Formula & Symmetry & Method & Predicted energy gap [eV] \\
\hline
V2CoWSO11 & Pc & ML-HSE06 hybrid DFT & 2.6 \\
tetragonal Pd$_{3}$Mn$_{2}$Li & P4/nmm, tetragonal & ML-HSE06 hybrid DFT & 0.0 \\
monoclinic YAlCs$_{2}$Se$_{4}$ & P2$_{1}$, monoclinic & ML-HSE06 hybrid DFT & 3.4 \\
monoclinic YTlRb$_{2}$Br$_{6}$ & C2/m, monoclinic & ML-HSE06 hybrid DFT & 4.6 \\
triclinic P$_{26}$H$_{32}$Ra$_{2}$N$_{6}$O$_{12}$ & P-1, triclinic & ML-HSE06 hybrid DFT & 3.9 \\
monoclinic C$_{12}$H$_{12}$N$_{2}$O$_{4}$S$_{2}$ & C2/c, monoclinic & ML-HSE06 hybrid DFT & 3.7 \\
monoclinic Ga$_{3}$Zn$_{4}$AlNa$_{4}$S$_{12}$ & C2/m, monoclinic & ML-HSE06 hybrid DFT & 3.3 \\
BaMoS4 & C2/m & ML-HSE06 hybrid DFT & 1.9 \\